Formula; Space group; System; Method; Remark; Result
Cu3MgV4O14; P1, #1; -; ML-r2SCAN; -; mh 12.7 m_e
K4Ni3Si12P8; Pm-3n, #223; -; ML-r2SCAN; -; ε_inf 18.2
B3Co deposited on amorphous SiO2; -; -; ML-r2SCAN; a learned potential made the glass; unrelaxed work of separation 0.70 J/m^2
Si0.09375Ge0.90625–Ge0.875Sn0.125 heterointerface, coherently strained to (001)-oriented Si0.34375Ge0.625Sn0.03125; -; -; ML-HSE06 + spin-orbit coupling; this method failed a lab check; conduction band offset Ec(Ge0.875Sn0.125) − Ec(Si0.09375Ge0.90625) -0.13 eV
Al8O7Cl8; P-1, #2; (0 0 1) facet; ML-r²SCAN+rVV10; -; specific surface energy 0.11 J/m^2
YAs/Ga2AsSb(001) contact; -; -; ML-r2SCAN; -; specific interface energy γi 0.80 J/m^2
amorphous Hf29In16Bi34Se21; -; -; ML-r²SCAN+rVV10; a learned potential made the glass; density ρ 9.02 g cm⁻³
Zn0.1875Cd0.8125S0.625Se0.375–In0.25Ga0.75As0.625P0.375 heterointerface, coherently strained to (001)-oriented GaAs; -; -; ML-HSE06 + spin-orbit coupling; this method failed a lab check; valence band offset Ev(Zn0.1875Cd0.8125S0.625Se0.375) − Ev(In0.25Ga0.75As0.625P0.375) -0.92 eV
In(101)–NbB(111) interface; -; -; ML-r²SCAN+rVV10; this method failed a lab check; work of separation W_sep 2.28 J/m^2
BaMnS3; C2/c, #15; -; ML-HSE06+D3; -; estimated energy gap 0.91 eV
Ir(111)–TeO2(101) interface; -; -; ML-r²SCAN+rVV10 with HSE06 band edges; -; n-type Schottky barrier 2.00 eV
Ge28Hf3Se46Te23 glass; -; -; ML-r²SCAN with HSE06's shift; "a learned potential made the glass; this method failed a lab check"; estimated Tauc gap energy ET 1.09 eV
Ni2GaAlS5; P-3m1, #164; -; ML-r²SCAN+rVV10; -; shear modulus 30.5 GPa
ordered Hf0.5Ti0.5Sb2O4N2; C2/m, #12; (1 0 -1) facet; ML-r2SCAN; -; valence band maximum below the vacuum level 5.85 eV
ThCr2Si2-type YIr2Si2; -; one iridium and one silicon atom with their lattice sites swapped, charge: 0; ML-r2SCAN; -; formation energy of a close antisite pair 3.45 eV
InP–Al0.6875Ga0.3125As0.9375P0.0625 heterointerface, coherently strained to (001)-oriented GaAs; -; -; ML-HSE06 + spin-orbit coupling; this method failed a lab check; valence band offset Ev(InP) − Ev(Al0.6875Ga0.3125As0.9375P0.0625) 0.10 eV
TiN(001)–MgSiN2(010) interface; -; -; ML-r²SCAN+rVV10; this method failed a lab check; work of separation W_sep 1.38 J/m^2
YP5O14; C2/c, #15; Y vacancy defect, growth conditions giving the lowest defect formation energy; ML-r²SCAN with HSE06 band edges; further charges may be stable; formation energy with the Fermi level at midgap 2.31 eV
Lu5RhAu9; I4mm; Lu migration by the vacancy mechanism, path: the easiest; ML-r²SCAN on a learned potential's paths; -; activation barrier for hopping 1.56 eV
orthorhombic GdVO3; -; interstitial O; an ML model of the study of a defect (r²SCAN, against HSE06's band edges); further charges may be stable; defect formation energy at mid-gap under the most favorable growth conditions 2.49 eV
Tl2Ta3NbO11; C2/c, #15; -; ML-r2SCAN; -; ε_inf 5.71
Ba3ZrNb2O9; P6_3/mmc, #194; T/K = 300; ML-r2SCAN; -; isotopically pure lattice thermal conductivity 4.6 W/(m·K)
Sb65Se25Te10 glass; -; -; ML-r²SCAN+D3; a learned potential made the glass; estimated bandgap energy with band tails omitted 1.02 eV
amorphous Hf66Lu24Al10 oxide; -; -; ML-r2SCAN; a learned potential made the glass; static relative permittivity εr 17.1